Estimated by a model fitted to DFT

| Formula | Functional | Work of separation (WoS) [J/m^2] |
|---|---|---|
| Sr2GeSe4(100) [Ama2]/BaF2(110) [Fm-3m] junction | ML-r²SCAN+rVV10 | 0.65 |
| La2O2S(0001) [P-3m1]/SiO2(110) [I-42d] junction | ML-r²SCAN+rVV10 | 2.55 |